crystal & space group & case & functional & average LTC at 300 K excluding isotope scattering, from r2SCAN Boltzmann transport calculations [W/m-K] \\
\hline
TlBi25O39 & P1 & temperature: 300 & ML-r2SCAN meta-GGA & 0.88 \\